Surrogate-model predictions

[ML-estimated r2SCAN] Al2O3 [R-3c], vacancy-assisted Sb on Al sites (with V_Al) in charge state -1, corundum: migration barrier = 2.66 eV
[ML-r2SCAN] MgO, Cl interstitial in charge state +3, rock-salt: long-range migration barrier = 1.36 eV
[ML-predicted r2SCAN] Sc2O3, S_O + V_O complex, q = -2, bixbyite: activation energy for migration = 3.74 eV
[surrogate r2SCAN] BAs [F-43m], -1 state of Ta_B bound to a nearest-neighbour B vacancy, zinc-blende: kinetic barrier to long-range diffusion = 3.67 eV
[ML-r2SCAN] CaF2, mobile interstitial Au, q = -1, fluorite-type: rate-limiting migration barrier = 1.06 eV
[estimated HSE06] anatase TiO2, Zn_Ti bound to a nearest-neighbour Ti vacancy in charge state -6: hopping barrier for long-range diffusion = 2.1 eV
[ML-estimated HSE06] La2O3 [P-3m1], migration of interstitial Ta, hexagonal, charge 0: hopping barrier for long-range diffusion = 1.28 eV
[ML-r2SCAN] Ga2O3 [C2/m], migration of interstitial cobalt, β-phase, charge +2: energy barrier for diffusion (excluding formation) = 0.32 eV
[surrogate HSE06] diamond, Re on interstitial sites in charge state 0: long-range migration barrier = 3.46 eV
[surrogate r2SCAN] CdTe, Sb(i), q = +3, zinc-blende: activation energy for migration = 1 eV
[ML-predicted r2SCAN] HfO2, B on Hf moving with a neighbouring V_Hf in the -5 charge state, polar orthorhombic: migration energy = 1.94 eV
[ML-predicted r2SCAN] SnO2, Cr atom at an interstitial site, q = +1, rutile: energy barrier for diffusion (excluding formation) = 0.34 eV
[ML-estimated r2SCAN] orthorhombic YF3, mobile interstitial Cu with charge +1: activation energy for migration = 1.08 eV
[estimated r2SCAN] Ge [Fd-3m], Ru migration by the interstitial mechanism, diamond-cubic, charge +2: migration energy = 0.91 eV
[ML-predicted r2SCAN] LiTaO3 [R3c], mobile interstitial Ga with charge +1, rhombohedral: migration enthalpy = 0.94 eV
[ML-r2SCAN] BeO, interstitial Mo atoms, q = +2, wurtzite: migration barrier = 2.03 eV